Machine-learning estimates for real and hypothetical materials (not simulated directly)

- ZnAl3AsSe4 in P1: ML-r2SCAN+rVV10 static dielectric constant 8.7
- Tm₃ONS₂ in C2/c: ML-r2SCAN static dielectric constant 15.0
- Rb₂SiOSe₂ in C2/m: ML-r2SCANh static dielectric constant 6.06
- CaPb(CO3)2 in R-3: ML-r2SCAN static dielectric constant 16.1
- Mn3B2Si3O12 in Ia-3d: ML-r2SCAN+U, with HSE06's ε∞ static dielectric constant 11.4
- ZnAl₂ZrN₄ in I-42m: ML-r2SCAN static dielectric constant 10.9
- NiTi₂O₆ in Pbcn: ML-r2SCAN+U and HSE06 static dielectric constant 37.3
- NaHg(HGeO₂)₃ in P6₃22: ML-r2SCAN+U and HSE06 static dielectric constant 7.5
- AgLaV2O7 in P-1: ML-r2SCAN+U and HSE06 static dielectric constant 13.7
- CaFe4Si5O17 in P21/m: ML-r2SCAN0 static dielectric constant 9.1
- In2SiTe in I-42d: ML-r2SCAN and r2SCAN+rVV10 static dielectric constant 15.5
- C₂H₆CoO₆ in P2₁/c: ML-r2SCAN+U and HSE06 static dielectric constant 4.59
- In₃PO₇ in C222₁: ML-r2SCAN static dielectric constant 20.0
- RaHfSi3O9 in P-6c2: ML-r2SCANh static dielectric constant 8.2
- Rb₂CaCe₂S₆ in C2/m: ML-r2SCAN and r2SCAN+rVV10 static dielectric constant 12.0
- La₄Al₅VO₁₆ in P2₁/c: ML-r2SCAN static dielectric constant 16.3